Estimates, from a fitted model

For each compound: ML-estimated Debye temperature [K]; ML-estimated rigidity modulus [GPa]
Cs$_{2}$La = 62 1.95
Li$_{2}$Pd$_{3}$Si = 270 35.9
LaFe$_{13}$ = 390 65
ZrMnCoSb = 350 70
CrGa$_{2}$As$_{2}$ = 290 43.1
YB$_{2}$Al = 630 94
O$_{0.96}$S$_{0.04}$ = 200 4.78
Ba$_{0.92}$Ni$_{4}$Sb$_{5.38}$Sn$_{6.62}$ (Im$\bar{3}$) = 260 43.5
Pr2NiO10 = 310 29.7
Sr3CoCrO6 = 400 58
Co$_{0.31}$MnGa$_{2.69}$ = 380 64
CdP (Pbca) = 260 30.7
Al$_{7}$Ti$_{3}$ (I$\bar{4}$3m) = 610 82
AsF$_{3}$ = 190 7.0
NaInSb4 = 170 12.8
HfNi$_{13}$ = 420 83
Se(ZnGe)$_{2}$ = 260 28.3
Al3Sm4Dy3O15 = 470 83
LuCo0.204Si3.13Ni0.476 = 460 77
Na$_{14}$H$_{24}$CoN$_{2}$O$_{15}$P$_{4}$ = 360 13.5
Zr$_{3}$P = 310 63
La$_{3}$NiRhO$_{6}$ = 340 57
Mg$_{2.99}$Y$_{0.01}$Sb$_{0.26}$Sr$_{1.74}$ = 260 17.1
ErCuPd = 220 30.5
TmCrGe$_{3}$ = 280 60
Rb$_{2}$Pt$_{3}$Se$_{4}$ = 120 8.2
NaY$_{0.97}$Ga$_{0.03}$Si = 360 31.8
Ir3N7 = 530 177
Al$_{0.94}$Mg$_{0.06}$N = 930 121
Be$_{1.94}$Mg$_{0.06}$C = 1500 210
LaSi$_{2}$Pt = 350 62
Ca$_{3}$Co$_{2}$Ga$_{3}$ = 290 29.0